| formula | symmetry | functional | remark | result |
|---|---|---|---|---|
| Sr10(O2)(PO4)6 | P-3 | ML-HSE06 hybrid DFT | - | estimated band-gap energy 4.7 eV |
| Al₂Ta | Pnma | ML-r2SCAN meta-GGA | - | plasma frequency 3.8 eV |
| Zr2Ga on c-BN(110) | - | ML-r2SCAN meta-GGA | - | interface energy 2.5 J/m² |
| UFeIn₃Se₆ | R-3c | ML-r2SCAN+rVV10 | - | me* 5 m_0 |
| MgSiF6 | R-3 | ML-r2SCAN meta-GGA | without LO-TO splitting | highest phonon wavenumber at q = 0 (without LO–TO splitting) 734 cm^-1 |
| Ca₄SrBa | P2/m | ML-r2SCAN meta-GGA | - | plasma frequency 2.0 eV |
| Si₁₋ₓGeₓ (x = 0.53125)/Si₁₋ₓGeₓ (x = 0.125) heterojunction, coherently strained to (001)-oriented Si₀.₇₅Ge₀.₂₅ | - | ML-HSE06+SOC | this method failed a lab check | barrier height for holes going from Si₀.₄₆₈₇₅Ge₀.₅₃₁₂₅ to Si₀.₈₇₅Ge₀.₁₂₅ 0.4 eV |
| Al with I in solid solution (550 K) | - | ML-r2SCAN meta-GGA | - | free energy of solute segregation to grain boundaries -1.8 eV |